Machine-learning estimates, not calculations

- SiGe, ordered as zinc blende (the real alloy is random), Ga_Si-Y_Ge complex: ML-estimated HSE06 binding energy for E_F pinned at mid-gap -0.11 eV
- monoclinic HfO2, Na on Hf's site next to Sn on Hf's site: ML-estimated HSE06 binding energy (positive if they attract) (Na_Hf(+1) + Sn_Hf(0) → Na_Hf–Sn_Hf(+1)) 0.17 eV
- zircon, ZrSiO4, nearest-neighbor pair of Mn in place of one Si atom and F in place of one O atom: ML-estimated HSE06 binding energy (positive if they attract) (F_O(+1) + Mn_Si(+1) → F_O–Mn_Si(+2)) 0 eV
- Hf0.5Zr0.5O2 in hafnia's polar orthorhombic form, with Hf and Zr in alternate (001) planes, Y_Zr substitutional defect paired with substitutional N on the O site at nearest-neighbour distance: ML-predicted HSE06 neutral complex dissociation energy 1.52 eV
- InGaAs2, Y interstitial in charge state +1, ordered zinc-blende: surrogate HSE06 energy barrier for diffusion (excluding formation) 1.1 eV
- 4H-SiC, complex of Mg substituting for Si and an extra, interstitial N atom: estimated HSE06 (remark: shallow levels aren't counted) transition level above valence band (0/-1) 1.27 eV
- β-Si3N4, C on the N sublattice as a nearest neighbour of Re at a site normally held by Si: estimated HSE06 (remark: shallow levels aren't counted) ε(0/-1) referenced to the valence band edge 4.01 eV
- MgO (space group Fm-3m), As_O-Zr_Mg pair: ML-HSE06 (remark: shallow levels aren't counted) depth of the +2/+1 level below the CBM 4.77 eV
- HfSiO4 (space group I41/amd), interstitial N diffusion, zircon-type, charge -1: estimated HSE06 activation energy for migration 1.37 eV
- zinc-blende GaAs, Li on Ga's site next to P on Ga's site: ML-predicted HSE06 fixed-charge binding energy for Li_Ga(-2) + P_Ga(+2) → Li_Ga–P_Ga(0) 1.29 eV
- Ni (space group Fm-3m), vacancy-assisted Ru on Ni sites (with V_Ni), fcc: surrogate r2SCAN rate-limiting migration barrier 1.5 eV
- α-Al2O3, substitutional P on the Al sublattice beside a C_Al substitution: ML-HSE06 (remark: shallow levels aren't counted) -3/-5 level relative to the VBM 6.71 eV
- alpha-GaN, F_N substitutional defect immediately neighbouring a vacancy left by a missing N atom: ML-HSE06 (remark: shallow levels aren't counted) ε(0/-1) measured down from the conduction band edge 0.05 eV
- sinoite (Si2N2O), first-neighbour pair formed by Zr occupying one Si site and the Cl-on-O substitution: estimated HSE06 neutral-state association energy 1.04 eV
- zinc-blende InP, one Cd atom in place of a host In atom next to substitutional F on the P site: ML-estimated HSE06 charge-neutral pair binding energy 1.77 eV
- Y3Al5O12, Fe_int, q = +2, garnet: ML-estimated HSE06 hopping barrier for long-range diffusion 0.8 eV
- silicon, complex of an extra, interstitial Co atom and a Cu interstitial: surrogate HSE06 binding energy with the Fermi level at the valence band's top -0.18 eV
- anatase TiO2 (space group I41/amd), Si substituting for O next to Be occupying one Ti site: ML-HSE06 binding energy with pair and constituents neutral 5.59 eV
- β-Ga2O3, 1NN complex of substitutional N on the O site with the Mo_Ga substitutional defect: ML-estimated HSE06 (remark: shallow levels aren't counted) thermodynamic charge transition level (+2/+1) from the valence band 2.23 eV
- YF3 (space group Pnma), O migration by the vacancy mechanism, orthorhombic, on F's site, paired with a vacancy of F, charge -2: ML-estimated r2SCAN diffusion barrier 1.54 eV
- wurtzite ZnO, 1NN complex of an interstitial N atom with Sb substituting for Zn: ML-predicted HSE06 binding energy (positive if they attract) (Fermi level at mid-gap) 1.4 eV
- Sc2O3 (space group Ia-3), Se migration by the vacancy mechanism, bixbyite, on O's site, paired with a vacancy of O, charge +2: estimated r2SCAN migration energy 2.18 eV
- BN (space group F-43m), complex of a Li_B substitution and tantalum at a boron site: surrogate HSE06 (remark: shallow levels aren't counted) -1/-2 thermodynamic level below the CBM 0.44 eV
- bulk 2H-WS2, Ti on the W sublattice directly beside a single Hf atom replacing W: ML-estimated HSE06 pair binding energy for a Fermi level at the valence band's top 0.1 eV